Values estimated by a neural network for possibly hypothetical materials (not calculations)

ML-r2SCAN+rVV10 run on Sr3GeSe4 (Pmn21) finished: conduction-band effective mass = 0.47 m0
ML-r²SCAN run on Ca2ZnF6 (P42/mnm) finished: electronic contribution to the dielectric constant = 2.11
ML-r²SCAN run on Co3Sb3O8 (R-3m) finished: K_0 = 84 GPa
ML-r2SCAN+rVV10 with HSE06 band edges run on Ir(001) on AlF3(10−10) (rhombohedral trifluoride structure) finished: n-SBH = 3.37 eV